Q: What does ML-r2SCAN with HSE06 band edges give for a neodymium atom occupying a strontium lattice site (NdSr) in SrMgO2 in Cmcm (in the growth that favours it most) (remark: further charges may be stable)?
A: The formation energy with Fermi level in mid gap is -1.06 eV.